Machine-learning estimates, not calculations

Compound; Functional; Remark; Result
ZrSe3(001) on MgF2(110); surrogate r2SCAN+rVV10; -; work of interfacial separation 0.2 J m-2
Ga(010)/W5Si3(101); surrogate r2SCAN+rVV10; this method has passed no lab check, and failed one on pairs that react; work of separation (WoS) 3 J m-2